Estimates from a network trained on simulations for real and hypothetical materials:

With ML-r²SCAN+rVV10, we obtain for a neutral Cu vacancy in Ba2CuBiTe in P63/mmc (Cu-rich) a formation energy of -0.1 eV.
With ML-r²SCAN, we obtain for Rb2ZnGe2O6 in C222_1 a formation energy of -1.9 eV per atom.